Properties predicted by machine learning for real and hypothetical materials

With ML-r2SCAN meta-GGA, we obtain for PbCe2Si2S8 (Cc) (at 300 K) a phonon thermal conductivity parallel to c of 0.8 W/mK. Calculations on LaAgSeS (R$\bar{3}$m, #166) with ML-r2SCAN+rVV10 shifted to the HSE06 gap yield a Δn(589 nm) of 0.05.